# Properties predicted by machine learning for materials that may not exist (not simulated directly)

Crystal  Symmetry  System  Method  Result
trigonal Zr2(CN2)N2  P-3m1  neutral carbon vacancy, C-rich  ML-DFT (r2SCAN)  unrelaxed formation energy 8.1 eV
orthorhombic PtZrGe2  Pnma  -  ML-DFT (r2SCAN)  wavelength (dip in reflectance) 504 nm
trigonal Y4Ga3Ge9PdAu3  P-3m1  -  ML-DFT (r2SCAN)  absorption of a small sphere in water (700 to 1350 nm) 4.36 μm²/μm³
orthorhombic CuPd3Au2  Cmmm  -  ML-DFT (r2SCAN)  lowest plasmon 22.0 eV